Surrogate-model predictions

[ML-HSE06] m-HfO2, complex of substitutional Sn on the Hf sublattice and a N_i interstitial (remark: shallow levels aren't counted): ε(+3/+2) above the valence band maximum = 1.19 eV